Task: estimate the ML-r2SCAN result for the (0001) surface of Ba6Cd3Fe2O6F10 (space group P-3m1) (from the bulk band edges).
Answer: E_vac − E_VBM 3.17 eV